Estimates, from a fitted model

# ML-estimated elastic stiffness constant C11 [GPa]; ML-estimated incompressibility [GPa]; ML-estimated enthalpy of formation from the elements [eV/atom]; ML-estimated thermal conductivity [W/(m K)]
NbN12: 20.9 10.2 0.50 2.8
Lu2Fe2Bi4Br2O11: 138 68 -1.94 1.7
P63/mmc NbAl1.38Cu0.62: 277 157 -0.44 25
Rb3P: 22.1 14.4 -0.34 0.76
Ni0.3Mg0.7: 102 62 -0.11 41
HoPt2As2: 197 135 -0.90 13
Li3PrH4S4: 48.4 26.0 -1.08 1.7
Fm-3m Fe0.11Ni0.89: 252 187 -0.08 110
Hf0.01Zr0.99Te2: 78 30.1 -1.02 2.9
Cd6CeCo4 (I-42m, no. 121): 130 87 -0.07 10
Rb3Cr2NaO8: 56 30.7 -2.07 1.5
Li0.92Pd0.08: 21.9 17.5 -0.09 56
Sn4P2.63As0.02: 111 51 -0.15 20
LuGePd: 189 125 -1.00 13
AlFePd2: 176 164 -0.55 44
Cs3Pd4MgF13: 83 44.3 -2.31 1.4
Li4HfW3O13: 158 97 -2.56 1.9
K2Mn3Cl8: 36.0 19.7 -1.81 1.2
Zn2BH4S3NCl2 (R32, no. 155): 36.7 20.7 -0.78 1.0
TiN0.9408Si0.0392: 600 295 -1.75 39
Ta2C2O: 470 242 -1.16 22
Yb0.02Lu1.98O3: 248 156 -3.92 9
RbSbIBrCl8: 15.6 11.0 -0.86 0.55
Ge0.5Mn0.5I2: 38.9 17.5 -0.50 0.71
TmNi2N2C: 315 186 -0.58 13
Pd0.95Mg0.05: 228 182 -0.09 55
Cs7NaAs2SO12: 46.3 30.3 -1.96 0.60
K3BaSm3HF13: 89 51 -3.77 1.2
Co2Mg3Si3O12: 292 171 -2.74 4.4
FeCoPt: 265 204 -0.18 57
In3Ga4P7: 124 79 -0.45 16
Ga2Ti2O7: 229 142 -2.76 3.9